InBi in P4/nmm, Bi and In on each other's sites, charge: 0 by ML-r2SCAN+rVV10 -> antisite pair formation energy (nearby sites) 0.75 eV
Ba8Au2P in C2/m, interchange of one Au atom and one Ba atom, charge: 0 by ML-r²SCAN -> antisite pair formation energy (nearby sites) 1.87 eV
Sc4MgPd5 in P4/mmm, interchange of one Mg atom and one Sc atom, charge: 0 by ML-r²SCAN -> antisite pair formation energy (nearby sites) 0.01 eV
Ti2O3 (dititanium trioxide) in R-3c, interchange of one Ti atom and one O atom, charge: 0 by ML-r²SCAN -> antisite pair formation energy (nearby sites) 10.34 eV
La2ZnPtO6 in P21/c, interchange of one Pt atom and one Zn atom, charge: 0 by ML-r²SCAN -> antisite pair formation energy (nearby sites) 1.45 eV
CuTeSe in P4/mmm, interchange of one Te atom and one Cu atom, charge: 0 by ML-r²SCAN -> antisite pair formation energy (nearby sites) 1.44 eV
MoGe2 (molybdenum digermanide) in Pnma, interchange of one Ge atom and one Mo atom, charge: 0 by ML-r²SCAN -> antisite pair formation energy (nearby sites) 4.10 eV
ordered Sn10.5Ge7.5Pd7 in C2, interchange of one Ge atom and one Sn atom, charge: 0 by ML-r²SCAN -> antisite pair formation energy (nearby sites) -0.13 eV
Ba2Zn2Sb2O in P63/mmc, interchange of one Sb atom and one Zn atom, charge: 0 by ML-r²SCAN -> antisite pair formation energy (nearby sites) 3.15 eV
Na2AuSb in Cmcm, interchange of one Au atom and one Sb atom, charge: 0 by ML-r²SCAN -> antisite pair formation energy (nearby sites) 1.09 eV
HfW2O8 (hafnium tungstate) in Cm, interchange of one W atom and one Hf atom, charge: 0 by ML-r²SCAN -> antisite pair formation energy (nearby sites) 2.82 eV
CuAu in P-3m1, Au and Cu on each other's sites, charge: 0 by ML-r²SCAN -> antisite pair formation energy (nearby sites) 0.26 eV
BaPt2Bi2 in I4/mmm, interchange of one Bi atom and one Pt atom, charge: 0 by ML-r²SCAN -> antisite pair formation energy (nearby sites) 1.67 eV
Sc4Te4Se in C2/m, interchange of one Te atom and one Sc atom, charge: 0 by ML-r²SCAN -> antisite pair formation energy (nearby sites) 6.07 eV
PuAl2 in Fd-3m, interchange of one Al atom and one Pu atom, charge: 0 by ML-r²SCAN -> antisite pair formation energy (nearby sites) 2.47 eV
ordered Ba0.8Ca0.2O in I4/m, interchange of one Ca atom and one Ba atom, charge: 0 by ML-r²SCAN -> antisite pair formation energy (nearby sites) -0.18 eV